formula	symmetry	case	theory	remark	result
Cu₃AlGeSe₅	P2₁, monoclinic	(001) slab	ML-r2SCAN	-	valence band maximum below the vacuum level 5.1 eV
Ca2BAsN4	I-4	Au on N's site	ML-HSE06	further charges may be stable	(+1/0) charge transition level above the VBM 1.5 eV
amorphous Si46Y30Sr17Ti7 oxide	-	-	ML-r2SCAN	a learned potential made the glass	estimated Eg (with band tails) 3.6 eV
CaMg₂NiGa	R3̄, rhombohedral	-	ML-r2SCAN	-	ħω_p 4.0 eV
Y₆Si₂Cu	Immm, orthorhombic	-	ML-r2SCAN	-	formation energy from the elements -0.5 eV atom⁻¹
Al₁₀Si₈C₁₁N₆	Imm2, orthorhombic	-	ML-r2SCAN	-	electron effective mass m* 0.4 m0
Y2O2Te	Fddd	-	ML-r2SCAN	-	electron effective mass m* 0.9 m0
Al₂RhO₅	Pnnm, orthorhombic	interchange of one Rh atom and one Al atom, charge: 0	ML-r2SCAN	-	site-exchange energy for two neighboring atoms 1.0 eV
Mg₄Si₂Te₃S₇	I4̄2m, tetragonal	-	ML-r2SCAN+rVV10	-	directionally averaged lattice thermal conductivity κl at 300 K for a monoisotopic composition (Peierls–Boltzmann equation, r2SCAN) 2.5 W m⁻¹ K⁻¹
La₁₀MgGa₉O₃₀	P1̄, triclinic	-	ML-PBEsol	-	modulus of rigidity 75 GPa
Be₅PoSe₄	P3m1, trigonal	-	ML-r2SCAN+rVV10	-	effective mass of holes 0.5 m0
Al₃Si gate on a-HfO₂	-	-	ML-r2SCAN	a learned potential made the glass	ideal work of separation with unrelaxed surfaces 2.3 J m-2